Surrogate-model predictions

compound  functional  remark  interfacial work of separation [J/m²]
tetragonal CdSnAs2(110)/tetragonal BaSe3(100) interface  surrogate r2SCAN+rVV10  -  0.57
cubic LaNi2(111)/monoclinic HfSe3(001) interface  surrogate r2SCAN+rVV10  this method failed a lab check: work of separation  1.67
rhombohedral PdCoO2(01-15)/monoclinic Bi2O3(010) interface  surrogate r2SCAN+rVV10  this method failed a lab check: work of separation  1.16
TiAl(101) on Mo-ended Mo2B(001) (CuAl2 structure)  surrogate r2SCAN+rVV10  this method has passed no lab check, and failed one on pairs that react  4.58
cubic GaAs(100)/zinc-blende BeTe(100) interface  surrogate r2SCAN+rVV10  -  1.54
Li(110) on a V-ended A15-structured V3Si(111) substrate  surrogate r2SCAN+rVV10  this method has passed no lab check, and failed one on pairs that react  2.14
orthorhombic TiGe2(111)/rhombohedral Ni3S2(10-11) interface  surrogate r2SCAN+rVV10  -  1.34
cubic CoCr2O4(110)/tetragonal SrS2(112) interface  surrogate r2SCAN+rVV10  -  1.39